## La5Zr5ScAsPb6 (P-42m)
ML-r²SCAN results
shear elastic modulus: 38 GPa

## MgSe2Zn (Cm), point defect In_Mg
ML-r2SCAN+rVV10 with HSE06 band edges results
remark: further charges may be stable
(+/0) level relative to the valence band maximum: 2.7 eV

## SrCo5As3 (Cmcm), As and Co on each other's sites, charge: 0
ML-r²SCAN results
close anti-site pair energy: 2.8 eV

## amorphous Ta41Nb40Cu19 oxide
ML-r2SCAN+rVV10 results
remark: a learned potential made the glass
energy of formation from the elements: -2.8 eV atom⁻¹

## β-In0.25Al0.75GaO3/β-Ga1.25Al0.75O3 interface (substrate: β-Al0.5Ga1.5O3(010))
an ML model of a dielectric-dependent hybrid with spin–orbit coupling results
remark: this method failed a lab check
band offset VBM(β-Al0.75In0.25GaO3) − VBM(β-Al0.75Ga1.25O3): 0.0 eV

## In0.9375Ga0.0625As/AlSb on InAs(001)
ML-HSE06 with spin–orbit coupling results
remark: this method failed a lab check
band offset CBM(AlSb) − CBM(In0.9375Ga0.0625As): 1.4 eV

## CsErTa6Cl18 (P-31c)
ML-r2SCAN+rVV10 results
effective hole mass: 5 m₀

## AlIrNb6(11-20) slab (R-3m)
ML-GGA-PBEsol results
γ_surf: 2.6 J/m2

## GeKLuSe3 (P21/m), neutral point defect Va_Se, Se-rich
ML-r2SCAN+rVV10 results
defect formation enthalpy ΔH_f: 2.9 eV

## Sb2Se3(100) with a Nb(100) overlayer
ML-r2SCAN+rVV10 results
remark: this method failed a lab check
work per unit area to separate the interface into two free surfaces: 3.2 J/m2

## Ge3Hf5(10-11) slab (P63/mcm)
ML-r2SCAN+rVV10 results
vacuum work function: 3.7 eV

## Li6O6RbSb (R-3m)
ML-r²SCAN results
lattice contribution to the thermal conductivity at 300 K (directional average, single isotope per element, r2SCAN + BTE): 9 W/(m K)

## GaZrSbO6 (P42nm), Pm on Zr's site, in the growth that favours it most
ML-r2SCAN with HSE06 band edges results
remark: further charges may be stable
formation energy with the Fermi level at midgap: 1.8 eV

## ClCsI8In3K (Cm)
ML-HSE results
predicted bandgap: 2.7 eV

## Hg in the Ag matrix (T = 600 K)
ML-r²SCAN results
ΔG_seg at grain boundaries: -0.1 eV

## CsErMo2Br6F6 (F-43m)
ML-r2SCAN+U results
remark: 4f levels left out
predicted bandgap: 1.5 eV